Estimates, from a fitted model

For each compound: ML-estimated Vickers hardness [HV]; ML-estimated bulk modulus K [GPa]; ML-estimated thermal conductivity k [W/(m K)]
Mo0.2W0.8N0.94 is 1976 388 25.3
Al0.31Ho2.69NbO7 is 938 150 1.23
Gd2CoGe2 (space group P4/mbm) is 527 88 2.72
B1.1Ru0.96Sn0.04 is 1514 302 55
Lu1.65Fe21Al5.7Ga0.3 is 646 134 14.7
TiNbZrAuW is 628 172 19.7
Cr1.84BRh0.16 (space group Fddd) is 1593 259 13.3
MgSi3 is 551 75 12.0
HfPdTa (space group Im-3m) is 425 165 20.4
CoMoC2 (space group P-6m2) is 1659 295 30.4
Sc2As (space group P4/nmm) is 575 92 10.2
Mn2.66Co2Ni3B2 is 810 181 11.6
Ni2B7 is 2430 235 38.6
InAl3Sb4 is 363 54 9.2
Pb3S2Br2 is 49.9 27.9 0.51
Cu0.61Al2.16B0.1O4 is 1524 172 6.0
NaAl0.98Ga0.02Ge is 253 38.4 2.93
Ta2P is 1341 231 14.5
Cd3Se2F2 is 149 61 1.24
OSi2 is 1024 66 20.6
VOs is 516 293 30.5
Tb2.2Mg2.8Ir (space group F-43m) is 333 64 15.6
HfReAl is 949 188 16.1
La2SmNbO7 is 685 121 0.91